Machine-learning estimates, not calculations

{"formula": "HfO2", "case": "-1 state of P_O with a neighbouring V_O, polar orthorhombic", "xc": "ML-HSE06", "activation energy for migration [eV]": 3.01}
{"formula": "4H-SiC", "case": "nearest-neighbour pair of Al at a site normally held by Si and N on the C sublattice", "xc": "estimated HSE06", "pair binding energy (Al_Si(-1) + N_C(+1) → Al_Si–N_C(0)) [eV]": 0.96}
{"formula": "α-Al2O3", "sg": "R-3c", "case": "Sn on Al's site next to interstitial Mn", "xc": "surrogate HSE06", "fixed-charge binding energy (q = +1) [eV]": 0.57}
{"formula": "bulk 2H-MoS2", "case": "nearest-neighbor pair of interstitial Fe and a Ti_Mo substitution", "xc": "ML-predicted HSE06", "Fermi-level-dependent binding energy at the valence band's top [eV]": 1.17}
{"formula": "YOF", "sg": "R-3m", "case": "Si migration by the interstitial mechanism, rhombohedral, charge +4", "xc": "ML-HSE06", "energy barrier for diffusion (excluding formation) [eV]": 2.18}
{"formula": "α-quartz SiO2", "case": "nearest-neighbour pair of the H interstitial and one Cu atom in an interstitial position", "xc": "surrogate HSE06", "charge-conserving binding energy for Cu_i(-1) + H_i(-1) → Cu_i–H_i(-2) [eV]": -0.35}
{"formula": "β-Si3N4", "case": "Sr on Si's site next to a vacancy of Si", "xc": "ML-predicted HSE06", "binding energy (positive if they attract) (Fermi level at the conduction band's bottom) [eV]": -1.65}
{"formula": "WS2", "sg": "P63/mmc", "case": "interstitial Sb diffusion, bulk 2H, charge +3", "xc": "ML-predicted r2SCAN", "migration barrier [eV]": 1.55}
{"formula": "SnO2", "sg": "P42/mnm", "case": "germanium hopping via vacancies, rutile, on Sn's site, paired with a vacancy of Sn, charge -4", "xc": "ML-estimated HSE06", "diffusion barrier [eV]": 2.32}
{"formula": "Hf0.5Zr0.5O2 in hafnia's polar orthorhombic form, with Hf and Zr in alternate (001) planes", "case": "H atom at an interstitial site beside Sr at a Zr site", "xc": "ML-predicted HSE06", "remark": "shallow levels aren't counted", "energy of the +1/-1 transition above the valence band top [eV]": 1.1}
{"formula": "bixbyite In2O3", "case": "Li_In substitutional defect adjacent to Ag at a site normally held by In", "xc": "ML-predicted HSE06", "remark": "shallow levels aren't counted", "transition level below conduction band (-1/-2) [eV]": 0.93}
{"formula": "germanium", "case": "one Mg atom in place of a host Ge atom immediately neighbouring the Bi_Ge substitutional defect", "xc": "ML-HSE06", "binding energy with pair and constituents neutral [eV]": 1.57}
{"formula": "cubic Y2O3", "case": "Zn on Y's site next to Zn on Y's site", "xc": "surrogate HSE06", "remark": "shallow levels aren't counted", "energy of the +1/0 transition above the valence band top [eV]": 0.88}
{"formula": "α-GaN", "case": "Re on Ga's site next to Ti on Ga's site", "xc": "ML-estimated HSE06", "remark": "shallow levels aren't counted", "position of the +3/+2 level above the VBM [eV]": 1.09}
{"formula": "m-ZrO2", "case": "Be_Zr-H_i complex", "xc": "ML-HSE06", "energy lowering upon pairing, Be_Zr(+1) + H_i(+1) → Be_Zr–H_i(+2) [eV]": 0.62}
{"formula": "h-BN", "sg": "P63/mmc", "case": "first-neighbour pair formed by H at an interstitial site and substitutional Y on the B site", "xc": "ML-predicted HSE06", "remark": "shallow levels aren't counted", "transition level above valence band (+1/-1) [eV]": 3.45}